Estimated by a model fitted to DFT

monoclinic Ga2O3, Zn_Ga substitutional defect paired with an extra Na atom between lattice sites at nearest-neighbour distance by surrogate HSE06 → binding energy with pair and constituents neutral 3.92 eV
bixbyite Sc2O3, complex of As at a Sc site and a Ti_Sc substitution by ML-estimated HSE06 (remark: shallow levels aren't counted) → (+3/+1) level measured from the valence band maximum 2.69 eV
monoclinic ZrO2, 1NN complex of a single Nb atom replacing Zr with substitutional Ba on the Zr site by ML-estimated HSE06 → Fermi-level-dependent binding energy at the conduction band's bottom -0.23 eV
wurtzite ZnO in P63mc, F on the O sublattice and one Nb atom in place of a host Zn atom on neighbouring sites by surrogate HSE06 (remark: shallow levels aren't counted) → +3/+2 thermodynamic level (from VBM) 1.51 eV